Crystal & Symmetry & System & Method & Remark & Result \\
\hline
non-crystalline Ge–Sb–Te (35 at.% Ge, 19 at.% Sb and 46 at.% Te) & - & - & ML-r²SCAN+rVV10 & a learned potential made the glass & density 5.66 g/cm³ \\
tetragonal UCrGaO₆ & P4₂nm & temp. 300 K & ML-r²SCAN+U & - & isotopically pure lattice thermal conductivity 9.9 W/(m K) \\